Surrogate-model predictions

At the ML-estimated HSE06 level, the N_O-Cl_i complex in β-Ga2O3 shows a reaction energy gain for N_O(+1) + Cl_i(+1) → N_O–Cl_i(+2) of 0.41 eV. At the estimated HSE06 level, the Li_i defect next to the La_Al substitutional defect in alpha-Al2O3 shows a binding energy (attraction positive) for La_Al(0) + Li_i(-1) → La_Al–Li_i(-1) of 0.82 eV. At the estimated HSE06 level, B replacing an In atom next to In on the P site in zinc-blende InP (space group F-43m) (remark: shallow levels aren't counted) shows a -1/-2 thermodynamic level (from VBM) of 1.3 eV. At the ML-HSE06 level, the C_Si-Sc_Si complex in alpha-quartz SiO2 (space group P3221) (remark: shallow levels aren't counted) shows a location of ε(0/-1) above the valence band edge of 2.13 eV.